ML estimates for materials that may not exist.

ML-HSE gives CaPtGa2O5 in P21/m a high-frequency dielectric constant of 4.30.

ML-r²SCAN gives triclinic GeO4Rb4 in P-1 a high-frequency dielectric constant of 2.71.

ML-r²SCAN gives BaB4C2N2 in Cmce a high-frequency dielectric constant of 7.51.

ML-r²SCAN predicts that rhombohedral Ga3Se7V in R3m has a high-frequency dielectric constant of 9.7.

ML-HSE predicts that SrMg5As4 in P-3m1 has a high-frequency dielectric constant of 8.2.

ML-r²SCAN gives tetragonal AgLaOSe in P4/nmm an ε_elec from r2SCAN of 6.74.

ML-HSE predicts that RbH2PO4 in P21/c has a high-frequency dielectric constant of 2.20.

ML-r2SCAN and HSE06 gives barylite (BaBe2O7Si2) in Pnma a high-frequency dielectric constant of 2.80.

ML-r2SCAN+U and HSE06 predicts that monoclinic Ca3Co2O14Si4 in C2/c has a high-frequency dielectric constant of 3.39.

ML-r²SCAN predicts that orthorhombic Ag3F8P in C222 has a high-frequency dielectric constant of 2.42.

ML-r²SCAN predicts that Li4Mg2Be3Cd2P6 in I-42d has an ε_elec from r2SCAN of 8.1.

ML-HSE predicts that orthorhombic H9N2O8S5Y in C222_1 has a high-frequency dielectric constant of 2.73.

ML-HSE06, on the structure from HSEsol predicts that Ca2CdS2Cl2 in C2/m has a HSE06 electronic dielectric constant of 3.79.

ML-r²SCAN gives Li8As2Se in Immm an ε_elec from r2SCAN of 6.09.

ML-HSE gives tetragonal AsCa4OSb in I4mm a high-frequency dielectric constant of 7.04.

ML-r²SCAN predicts that tetragonal STO in P4mm has an ε_elec from r2SCAN of 5.33.

ML-r²SCAN predicts that monoclinic BGa7Li8O16 in C2/m has an ε_elec from r2SCAN of 3.39.

ML-HSE06, on the structure from r2SCAN+U predicts that Cs2VO3 in Cmce has a high-frequency dielectric constant of 3.11.

ML-r²SCAN predicts that orthorhombic InK2Na3O4 in Pnnm has an ε_elec from r2SCAN of 2.92.

ML-HSE gives orthorhombic lanthanum disilicate in Pmmn a high-frequency dielectric constant of 3.15.

ML-r2SCAN and r2SCAN+rVV10 predicts that triclinic C5H5La2CsO4 in P-1 has a high-frequency dielectric constant of 3.17.

ML-r²SCAN gives trigonal MgS5Zn4 in P3m1 a high-frequency dielectric constant of 5.03.

ML-r2SCAN+U and HSE06 gives HfV2O6 in Cm a high-frequency dielectric constant of 5.15.

ML-HSE predicts that orthorhombic calcium orthogermanate in Pna2_1 has a high-frequency dielectric constant of 3.03.

ML-r²SCAN gives monoclinic Ba6In4La2O15 in Cc an ε_elec from r2SCAN of 4.15.

ML-HSE predicts that FeCrTeO6 in P42nm has a high-frequency dielectric constant of 4.87.

ML-r²SCAN predicts that orthorhombic BiCaLi in Pnma has an ε_elec from r2SCAN of 10.4.

ML-HSE predicts that BaCu2Ni2F12 in Pn-3 has a high-frequency dielectric constant of 3.40.

ML-r2SCAN and r2SCAN+rVV10 gives monoclinic BaBeFLaO3 in C2/m a high-frequency dielectric constant of 3.58.

ML-r2SCAN and r2SCAN+rVV10 gives monoclinic Ag2Ga2Se6Si in Cc a high-frequency dielectric constant of 7.01.

ML-HSE gives Be2ZnRePbO6 in Fmm2 a high-frequency dielectric constant of 5.10.

ML-HSE predicts that Fe2Si(P2O7)2 in C2/c has a high-frequency dielectric constant of 2.59.